LiSmGe₂ in Pnma by ML-DFT-r2SCAN -> lowest plasmon 14.8 eV
Nb3Cu2 in P4/mmm by ML-DFT-r2SCAN -> reflectance (550 nm) 57.7 %